Surrogate-model predictions

At the surrogate r2SCAN+rVV10 level, a film of GeSe(100) on LuN(100) shows a work of separation of 0.75 J/m².
According to surrogate r2SCAN+rVV10, a film of HfW₂(100) on Cu₃VSe₄(100) (remark: this method failed a lab check: work of separation) has a work of separation of 2.4 J/m².
According to surrogate r2SCAN+rVV10, a film of MnBi(101̄0) on Ra(110) has a work of separation of 1.22 J/m².
At the surrogate r2SCAN+rVV10 level, Be(0001) on zinc blende-structured SiC(110) (remark: this method failed its lab check) shows a work of separation of 2.7 J/m².
At the surrogate r2SCAN+rVV10 level, a film of Mo₃Ga(100) on cubic La(111) shows a work of separation of 3.21 J/m².
At the surrogate r2SCAN+rVV10 level, a film of ZnSiAs₂(110) on La₂Zr₂O₇(110) shows a work of separation of 0.86 J/m².
According to surrogate r2SCAN+rVV10, C2/m TiO(201) on Pm-3m CuAu3(110) has a work of separation of 2.68 J/m².
According to surrogate r2SCAN+rVV10, a film of ZrN(100) on SiO₂(001) (I4̄2d) (remark: this method failed a lab check: work of separation) has a work of separation of 1.72 J/m².
At the surrogate r2SCAN+rVV10 level, a film of YGa₂(101̄1) on SrCuAs(0001) (remark: this method failed a lab check: work of separation) shows a work of separation of 0.84 J/m².
At the surrogate r2SCAN+rVV10 level, a film of MgTe₂O₅(001) on Xe(110) shows a work of separation of 0.17 J/m².
At the surrogate r2SCAN+rVV10 level, a film of SrIn₂P₂(0001) on V₂MoO₈(010) shows a work of separation of 1.8 J/m².
According to surrogate r2SCAN+rVV10, Amm2 BaTiO3(100) on P42/mnm MgSb2O6(100) has a work of separation of 0.8 J/m².